This document contains no calculations or measurements, only machine-learned estimates of what each named method would give. Some random noise has been added.

The predicted association energy for neutral pair from neutral constituents (energy cost of separating the pair) for Ca on Si's site next to interstitial Ni in diamond cubic Si (Fd-3m), using ML-HSE06, is 2.10 eV.
System: an interstitial Ag atom at the Al (fcc)/SiGe(110) interface (remark: an idealized interface); functional: ML-r2SCAN; best-site segregation energy: -1.20 eV.
Property: work of separation after relaxation; system: an interface holding a sheet density of 8.6e14 B atoms per cm² between Ir(111) and MoB₂(10-14) (remark: not checked against measurements); ML-r2SCAN value: 3.6 J m⁻².
Note on an extra O atom between lattice sites at the buried interface of NbRh₃-covered Si(001) (remark: an idealized interface): segregation energy per dopant atom with ML-r2SCAN is -0.87 eV.
At the ML-r2SCAN+rVV10 level, the work of adhesion (energy per area to part the interface into relaxed surfaces, leaving the impurity where the energy is lower) for Sr(001) deposited over N at an areal density of 7.1 nm^-2 on TiC(001) (remark: this method has passed no lab check, and failed one on pairs that react) is 1.35 J m⁻².
As for O on Ge's site next to interstitial H in zinc-blende SiGe (F-43m, an ordered alloy), the binding energy (positive if they attract) (between neutral defects) with ML-HSE06 comes out at 1.98 eV.
When the VNi₂Ga/SiGe(110) heterointerface hosting Bi on a host lattice site (remark: an idealized interface) is treated with ML-r2SCAN, the energy of segregation (dopant at the optimal interface site minus dopant in the semiconductor) is about -0.38 eV.
Property: sequential binding energy (energy with which the preformed neutral cluster holds one further neutral interstitial); system: S at an interstitial site attached to a vacancy with three Zn on neighbouring lattice sites in germanium (Ge); ML-HSE06 value: 5.3 eV.
For the Hᵢ–In_Al pair in 2H-AlN, we find the ML-HSE06 binding energy (neutral defects, energy released on pairing) to be about 1.4 eV.
The ML-HSE06 result for the incremental interstitial binding energy of the defect in diamond cubic elemental silicon made by adding an extra Ta atom between lattice sites to the vacancy-centred SV cluster (remark: all defects neutral) is 3.0 eV.
